Within ML-r²SCAN+rVV10, a (1 1 0)-oriented surface of I₆InRh (C2) (from the bulk band edges) is found to have an ionization energy of 6.3 eV.

A (101̄4)-oriented surface of O₂RbTb (R3̄m) (from the bulk band edges) was studied in ML-r²SCAN+rVV10 (remark: 4f levels left out), where its ionization energy equals 4.0 eV.

Within ML-r²SCAN+rVV10, a (1 0 0)-oriented surface of B₁₄CoCuH₂₀N₄O₁₂ (P1̄) (from the bulk band edges) is found to have an ionization energy of 4.8 eV.

Within ML-r2SCAN meta-GGA, a (1 0 0)-oriented surface of DyO₄Ti (P1̄) (from the bulk band edges) (remark: 4f levels left out) is found to have an ionization energy of 7.0 eV.

Within ML-HSE06 hybrid DFT, a (0 1 0)-oriented surface of O₃PbZr (P2/c) (from the bulk band edges) is found to have an ionization energy of 5.6 eV.

A (1 0 0)-oriented surface of Ca₂S₂SiTe₂ (P2₁/m) (from the bulk band edges) was studied in ML-r²SCAN+rVV10, where its ionization energy equals 4.9 eV.

The (102) surface of AgInS2 (I-42d) (from the bulk band edges) was studied in ML-HSE06 hybrid DFT, where its ionization energy equals 6.4 eV.

The (010) surface of IrAs2 (P21/c) (from the bulk band edges) was studied in ML-r2SCAN meta-GGA, where its ionization energy equals 5.6 eV.

Within ML-HSE06 hybrid DFT, a (1 0 0)-oriented surface of CeGd₂O₅ (Cmcm) (from the bulk band edges) is found to have an ionization energy of 6.0 eV.

Within ML-r2SCAN meta-GGA, a (1 0 0)-oriented surface of NaO₄PrZr (P4/nmm) (from the bulk band edges) (remark: 4f levels left out) is found to have an ionization energy of 4.9 eV.

Within ML-r2SCAN meta-GGA, a (101̄0)-oriented surface of BaO₂ (P6₄22) (from the bulk band edges) is found to have an ionization energy of 3.7 eV.

A (1 0 0)-oriented surface of quadruple perovskite Cu₃Fe₄O₁₂Pr (from the bulk band edges) was studied in ML-HSE06 hybrid DFT (remark: 4f levels left out), where its ionization energy equals 7.3 eV.